# Output of a DFT surrogate for possibly hypothetical materials

compound & symmetry & case & method & remark & formation energy with Fermi level in mid gap [eV] \\
\hline
Cd$_{3}$SiO$_{5}$ & P4/nmm & N substitutional on O, in the growth environment that most promotes this defect & ML-r²SCAN with HSE06 band edges & further charges may be stable & 3.39 \\
beta-Lu$_{2}$Si$_{2}$O$_{7}$ & - & In substitutional on Si, in the growth environment that most promotes this defect & ML-r²SCAN with HSE06 band edges & further charges may be stable & 1.75 \\
Ba$_{3}$(BiO$_{3}$)P & P6$_{3}$/mmc & O vacancy defect, in the growth environment that most promotes this defect & ML-r²SCAN with HSE06 band edges & further charges may be stable & 0.94 \\
PtF4 & Fdd2 & O on F's site, in the growth that favours it most & ML-r²SCAN with HSE06 band edges & further charges may be stable & 0.83 \\